Within ML-r2SCAN meta-GGA, AgMg$_2$LaS$_4$ (I$\bar{4}$2m, tetragonal) (at 300 K) is found to have an isotopically pure lattice thermal conductivity of 1.56 W/(m K).

Within ML-r²SCAN+rVV10, Y$_2$Zn$_2$In$_6$S$_9$ (C2/m, monoclinic) is found to have a mean linear thermal expansion at 300 K of 17.3 ppm/K.

Sr4Ni2O7 (Cmce) was studied in ML-r²SCAN+U, where its hole mass equals 2.35 m_e.

Within ML-r²SCAN+rVV10, ScTl$_3$Rh$_2$Cl$_{18}$ (C2, monoclinic) is found to have a formation energy of -1.14 eV per atom.